{"formula": "BeCu on SiGe(001)", "xc": "ML-r2SCAN meta-GGA", "specific interfacial energy [J m-2]": 1.24}
{"formula": "amorphous Ti82Sr18 oxide", "xc": "ML-r2SCAN with HSE06's shift", "remark": "a learned potential made the glass; this method failed a lab check", "estimated optical band gap (Tauc) [eV]": 4.17}
{"formula": "tetragonal SrRa3S4", "sg": "P4/mmm", "case": "(111) slab, from the bulk band edges", "xc": "ML-HSE06 hybrid DFT", "valence band maximum below the vacuum level [eV]": 4.79}
{"formula": "β-Al0.5In0.5GaO3/β-Al0.5Ga1.5O3 on β-AlIn0.5Ga0.5O3(001)", "xc": "an ML model of a dielectric-dependent hybrid + SOC", "remark": "this method failed a lab check", "E_c(β-Al0.5Ga1.5O3) - E_c(β-Al0.5In0.5GaO3) [eV]": 0.33}
{"formula": "tetragonal AlScCu6", "sg": "P4/mmm", "xc": "ML-r2SCAN meta-GGA", "bulk modulus B [GPa]": 134}
{"formula": "tetragonal Fr8HgAg7F32", "sg": "I422", "xc": "ML-PBE0", "formation enthalpy [eV per atom]": -1.75}
{"formula": "rhombohedral Al3PdHf2", "sg": "R-3m", "xc": "ML-r2SCAN meta-GGA", "shear elastic modulus [GPa]": 93}
{"formula": "monoclinic W3Y2Mg6O18", "sg": "C2", "xc": "ML-r2SCAN meta-GGA", "low-frequency dielectric constant": 16.5}
{"formula": "a-Si0.76Ge0.13Ti0.11Ox", "xc": "ML-r2SCAN+rVV10", "remark": "a learned potential made the glass", "ΔE_form [eV per atom]": -2.84}
{"formula": "tetragonal Ga3NiP4", "sg": "I-42m", "xc": "ML-r2SCAN meta-GGA", "remark": "without LO-TO splitting", "top zone-centre optical mode [cm⁻¹]": 388}
{"formula": "a-SiO2/a-HfO2 (oxide layer: 75% Li + 25% Ba)", "xc": "ML-r2SCAN meta-GGA", "remark": "a learned potential made the glass; this method failed a lab check; the HfO2 is largely crystalline", "V_th shift [V]": -1.066}
{"formula": "cubic ZrGaCa3", "sg": "Pm-3m", "case": "(100) slab", "xc": "ML-r2SCAN+rVV10", "surface energy σ [J m-2]": 0.70}
{"formula": "amorphous In46Mg28W26 oxide", "xc": "ML-r2SCAN meta-GGA", "remark": "a learned potential made the glass", "low-frequency dielectric constant": 14.6}
{"formula": "Mo2C/ZnO(000-1) Schottky junction", "xc": "ML-r2SCAN with HSE06 band edges", "remark": "this method failed a lab check", "n-type Schottky barrier height [eV]": 0.18}
{"formula": "Ti2Fe", "sg": "I4/mmm", "xc": "ML-r2SCAN meta-GGA", "electrical resistivity at 300 K [μΩ·cm]": 21.3}
{"formula": "CaGe on H-terminated diamond(001)", "xc": "ML-r2SCAN with HSE06 band edges", "remark": "this method failed a lab check", "n-type Schottky barrier height [eV]": 3.39}